Estimates for ideal, clean interfaces

ML-estimated r²SCAN+rVV10 gives a film of monoclinic Ni3Sn4(20-1) on monoclinic NbAs2(001) an ideal work of separation (W_sep) of 2.3 J/m2.